rhombohedral AgIr3Ba2 (space group No. 166) by ML-r2SCAN → interband ε2 (5 eV) 6.65